Machine-learning estimates (not simulated directly)

amorphous Hf72Y16Si12 oxide was studied in ML-r2SCAN with HSE06's shift (remark: a learned potential made the glass; this method failed a lab check), where its predicted optical band gap (Tauc) equals 5.61 eV.